Estimated by a model fitted to DFT

formula  symmetry  case  theory  remark  result
α-Al2O3  -  complex of Li substituting for Al and Ti substituting for Al  ML-HSE06  shallow levels aren't counted  transition level for +1/0 relative to the VBM 0.82 eV
bixbyite In2O3  -  Cl on O's site next to a vacancy of In  estimated HSE06  shallow levels aren't counted  transition level above valence band (0/-2) 1.79 eV
α-quartz SiO2  -  first-neighbour pair formed by the O-on-Si substitution and one N atom in place of a host O atom  ML-estimated HSE06  shallow levels aren't counted  transition level above valence band (+1/0) 2.54 eV
rhombohedral LaAlO3  -  complex of a single Zn atom replacing Al and B on the Al sublattice at nearest-neighbour separation  estimated HSE06  shallow levels aren't counted  E(+3/+2) − E_VBM 0.09 eV
sinoite (Si2N2O)  -  Hf_Si substitution next to a Co atom at an interstitial site  surrogate HSE06  shallow levels aren't counted  transition level above valence band (0/-1) 4.69 eV
cubic diamond (C)  -  Mg in place of one C atom beside In replacing a C atom  ML-predicted HSE06  shallow levels aren't counted  transition level above valence band (0/-1) 2.18 eV
zinc-blende SiGe  -  complex of the Lu-on-Ge substitution and the N_Ge substitutional defect at nearest-neighbour separation, an ordered alloy  surrogate HSE06  shallow levels aren't counted  (0/-1) level measured from the valence band maximum 0.67 eV
β-Ga2O3  C2/m  nearest-neighbor pair of a C interstitial and a missing O atom  ML-HSE06  shallow levels aren't counted  transition level above valence band (+2/+1) 2.72 eV